Machine-learning estimates, not calculations

ML-predicted r2SCAN+rVV10 predicts that Pt3Sn(111) on Ta2C(0001) (anti-CdI2 structure) (remark: this method has passed no lab check, and failed one on pairs that react) has an interfacial cleavage energy of 4.91 J/m2.